monoclinic Sr4GeO7 (P2_1, no. 4) was studied in ML-r²SCAN and HSE06, where its largest longitudinal piezoelectric stress constant equals 0.4 C/m2.
Within ML-DFT (r2SCAN), orthorhombic intermetallic Ca3Mg4Sn4 (Immm, no. 71) is found to have an absorptive part ε_2 of the interband dielectric function averaged from 800 to 2500 nm of 5.